Estimates, from a fitted model

For each compound: ML-estimated bulk modulus [GPa]; ML-estimated Debye temperature [kelvins]; ML-estimated heat conductivity [W m⁻¹ K⁻¹]; ML-estimated average atomic volume [Å³]
Al1.002Fe0.003HS0.8O1.2 | 45.0 460 4.4 13.01
SrBrCl | 34.9 210 1.1 28.6
Ge$_{0.5}$Si$_{0.5}$O$_2$ | 45.4 460 8 12.83
Cr3In2C (P4132) | 135 350 4.0 13.98
CdPd2 | 141 250 78 15.93
Na2Ba3Si3O10 (C2/c) | 70 380 1.5 14.83
Zr5Fe2Se8 | 79 280 2.0 20.5
Si(Cd$_3$O$_4$)$_2$ | 142 350 3.3 12.82
NaMg (C2/c) | 15.5 250 54 29.9
LiV$_4$Zn$_6$NO$_{19}$ | 87 430 1.9 12.20
NaH2 | 16.8 470 5.0 11.94
InAlO$_3$ | 210 610 14 10.66
Ge$_{0.77}$Sn$_{0.23}$S | 37.2 250 1.0 21.7
LiScCr4O8 | 187 620 5.4 10.26
K2HoAs2 | 29.4 200 1.5 30.6
KCo | 12.5 140 23 35.1
In$_{0.9}$Ga$_{0.1}$N | 135 400 32 14.98
Nb$_2$TaGe$_3$ | 174 370 12 16.66
TiC$_{0.8841}$N$_{0.0769}$ | 244 920 36 10.52
V$_3$Fe$_8$Nb | 202 470 12 12.30
B$_6$Sb | 148 840 48 10.14
Tb0.97Dy0.03 (P63/mmc) | 39.4 170 7.4 32.0
CCoNi2 | 217 400 23 9.61
Li$_2$SiF$_6$ (lithium silicofluoride) | 42.0 470 3.9 10.10
AlAs$_3$O$_9$ | 47.1 420 5.7 13.25
Yb$_{0.6}$Eu$_{0.4}$Mg$_2$Bi$_2$ | 35.8 190 2.7 30.2
BaAu$_{2.2}$Ge$_{1.8}$ | 69 200 15 22.3
Ni$_2$C | 218 450 27 9.23
Ba$_2$Mg$_3$Ga | 25.8 210 4.5 32.2
Zn2Sb | 52 200 20 22.0
MgPd$_2$Au | 141 260 130 15.49
LaNiIn$_5$ | 68 240 38 23.3